Crystal & Symmetry & Method & Remark & Result \\
\hline
CaMn$_{2}$Co$_{5}$(0001) & R3m & ML-r²SCAN & - & specific surface energy 1.38 J/m2 \\
Cu2Y2Bi2Te & I4/mmm & ML-r2SCAN+rVV10 & - & Drude plasma energy ħΩ_p 2.90 eV \\
YCu2S3 & C2/m & ML-r²SCAN & - & E$_{f}$ -1.09 eV per atom \\
HfCrP & Pnma & ML-r²SCAN & - & incompressibility 152 GPa \\
HfNiBr$_{6}$ & P$\bar{3}$1m & ML-r2SCAN+U & - & estimated band gap E$_{g}$ 2.73 eV \\
Fm-3m NbN(100) on Fm-3m HfO2(111), fit 2 & - & ML-r2SCAN+rVV10 & this method failed a lab check & W$_{sep}$ 1.56 J/m2 \\
ZnSn2F6 & P2/m & ML-r2SCAN+U & - & E$_{f}$ -2.47 eV per atom \\
Li$_{5}$Ge & Cmmm & ML-r²SCAN & - & incompressibility 25.8 GPa \\